Approximate values: calculated results with some random noise added.

This section concerns a film of a-LaO₁.₂₉N₀.₁₄ on InP (remark: a learned potential made the glass; this method failed its lab check), whose conduction-band offset ΔEc (La₁O₁.₂₉N₀.₁₄ minus InP) in approximate r²SCAN with hybrid band edges is about 2.2 eV.
For the n-type barrier height of Sn on AlAs(110) (remark: this method failed a lab check: a barrier's change between two contacts on one III–V crystal; this method failed a lab check: a barrier's change between two nitrides or other such compounds on Si or Ge), approximate r²SCAN with HSE06 band edges yields about 0.88 eV.
We consider Nb3Au2 on 3C-SiC(001) (remark: this method failed its lab check), for which the approximate r²SCAN with HSE06 band edges n-type barrier height is about -0.07 eV.
Approximate r²SCAN with HSE06 band edges | PdPb2 on AlGaAs2(001) (remark: this method failed its lab check) | n-type barrier height | 0.72 eV
The table lists the approximate r²SCAN with HSE06 band edges n-type barrier height for the ZrB₁₂/6H-SiC(0001̄) metal-semiconductor junction (remark: this method failed its lab check) as about 1.49 eV.
The entry for a film of a-Si₀.₉Ga₀.₁O₁.₆₇N₀.₁₉ on 4H-SiC (remark: a learned potential made the glass; this method failed a lab check: barrier for electrons) records the approximate r²SCAN with hybrid band edges conduction-band offset ΔEc (Si₀.₉Ga₀.₁O₁.₆₇N₀.₁₉ minus 4H-SiC) as 2.4 eV.
When the VIr/AlGaN₂(0001) metal-semiconductor junction (remark: this method failed its lab check) is treated with approximate r²SCAN with HSE06 band edges, the n-type barrier height is 1.6 eV.
System: Ta5B6 on GaP(001) (remark: this method failed its lab check); functional: approximate r²SCAN with HSE06 band edges; n-type barrier height: about 1.53 eV.
Here the n-type barrier height for Pm-3m LaCd(111) on C2/c Nb2O5(100) (remark: this method failed a lab check: a barrier's change between two metals on one substrate) is given by approximate r²SCAN+rVV10 with HSE06 band edges as 0.3 eV.
The approximate r²SCAN with HSE06 band edges functional places the n-type barrier height for Sc5Si3 on Si(110), with segregated P (remark: this method failed its lab check) at -0.13 eV.
With the approximate r²SCAN with HSE06 band edges functional, the n-type barrier height for the LuSi/Si(001) metal-semiconductor junction, with interfacial Pt (remark: this method failed its lab check) works out to about 0.40 eV.
With exchange and correlation described by approximate r²SCAN with HSE06 band edges, the n-type barrier height for the Ni₂B/diamond(111) metal-semiconductor junction (remark: this method failed its lab check) is 4.4 eV.
Our approximate r²SCAN+rVV10 with HSE06 band edges estimate of the n-type barrier height for hexagonal Ti₂AlC(0001) on top of rhombohedral InF₃(0001) (remark: this method failed a lab check: a barrier's change between two metals on one substrate) is 1.2 eV.
Turning to α-Ta(111) on top of triclinic In₄Sn₃O₁₂(001) (remark: this method failed a lab check: a barrier's change between two metals on one substrate), the approximate r²SCAN+rVV10 with HSE06 band edges n-type barrier height amounts to about -0.82 eV.
In the case of a film of Pd(001) on Nb₂O₅(100) (B-type pentoxide structure), the n-type barrier height from approximate r²SCAN+rVV10 with HSE06 band edges is about 0.7 eV.
The approximate r²SCAN with HSE06 band edges n-type barrier height for the ScB₁₂/diamond(110) metal-semiconductor junction (remark: this method failed its lab check) is about 4.49 eV.
At the approximate r²SCAN+rVV10 with HSE06 band edges level, the n-type barrier height for cubic TmMg(110) on top of orthorhombic AgCuS(110) (remark: this method failed a lab check: a barrier's change between two metals on one substrate; 4f levels left out) is about 0.2 eV.
